All values below are estimates from a machine-learned model of what the named method would give, not calculations or measurements. Some random noise has been added.

Evaluating the association energy (energy released on pairing) for neutral defects for H_As-N_i in zinc-blende gallium arsenide (F-43m) with ML-estimated HSE06 hybrid DFT gives 3.7 eV.
Entry for Ba on Ge's site next to O on Ge's site in diamond-cubic Ge (Fd-3m): ML-estimated HSE06 hybrid DFT E_bind (neutral pair from neutral constituents, > 0 is attractive) = 3.1 eV.
What does ML-estimated r2SCAN meta-GGA give for the interfacial segregation energy of an interface between YPt3 and Ge(111) containing a single Hf interstitial (remark: an idealized interface)? -3.5 eV.
System: P on the Ge sublattice sitting between the Pd2Si (Fe2P type) film and the Ge(111) surface (remark: an idealized interface); functional: ML-estimated r2SCAN meta-GGA; interface segregation energy: -0.9 eV.
Q: What is the ML-estimated r2SCAN meta-GGA bulk-to-interface transfer energy (dopant energy at the best interface site minus that in the semiconductor) for Mg on a host lattice site placed at the Ag (fcc)-on-Si(110) interface (remark: an idealized interface)? A: -3.2 eV.
The ML-estimated HSE06 hybrid DFT prediction for the binding energy of the complex (neutral pair from neutral constituents, positive if bound) of the strontium-lithium pair (Sr_Ge–Li_Ge) in diamond-cubic germanium is 2.80 eV.
The entry for the PdAs2 (relaxed from COD 9012346)/Si(100) heterointerface hosting the Ta interstitial (remark: an idealized interface) records the ML-estimated r2SCAN meta-GGA minimum segregation energy (interface minus semiconductor interior, at the most favourable site) as -2.3 eV.
The ML-estimated r2SCAN meta-GGA prediction for the segregation energy per atom (most stable interface position minus a position inside the semiconductor) of the Lu3Si5/Ge(100) interface with one Li atom in an interstitial position (remark: an idealized interface) is -0.24 eV.
Note that the ML-estimated r2SCAN meta-GGA segregation energy for the H_i defect sitting between the Ni3Ge film and the Si(110) surface (remark: an idealized interface) is -1.40 eV.
